Surrogate-model predictions for known or invented materials.

* hexagonal LaSeF (10-10) on top of tetragonal BaHfN2 (001): ML-r2SCAN+rVV10 with HSE06 band edges VBM of LaSeF relative to BaHfN2 -1.8 eV
* cubic NaF (100) on top of monoclinic LaNbO4 (110): ML-r2SCAN+rVV10 with HSE06 band edges VBM of NaF relative to LaNbO4 -2.6 eV
* kesterite Cu2ZnGeTe4 (100) covered by monoclinic As2Te3 (100): ML-r2SCAN+rVV10 (remark: this method failed a lab check) interface separation energy 0.3 J m-2
* Ti3Ga/diamond (100) interface: ML-r2SCAN with HSE06 band edges (remark: this method failed a lab check) Schottky barrier height for electrons 3.6 eV
* VBi3B4 (space group Fm-3m): ML-r2SCAN, quasi-harmonic to first order average linear CTE at 300 K (r2SCAN) 12 ppm/K
* MgRh on CdS(10-10): ML-r2SCAN with HSE06 band edges (remark: this method failed a lab check) Schottky barrier height for electrons 0.1 eV
* Fe (110) coating on HfO2 (001) (baddeleyite type): ML-r2SCAN+rVV10 with HSE06 band edges Schottky barrier height for electrons 1.6 eV
* rhombohedral NbTa2Ac3Ca6O18 (space group R3): ML-r2SCAN meta-GGA electron effective mass 6 m_0
* trigonal SnAlOs6Sc4 (space group P-3m1): ML-r2SCAN meta-GGA predicted E_gap 0.0 eV
* LiSr2CoN2 (space group P42/mnm), (211) surface: ML-r2SCAN meta-GGA γ_surf 0.9 J m-2
* trigonal PaS2O8Br (space group P-3m1): ML-HSE06 hybrid DFT predicted E_gap 2.2 eV
* amorphous Ga19S37Se44: an ML model of a learned potential density ρ 3.6 g/cm³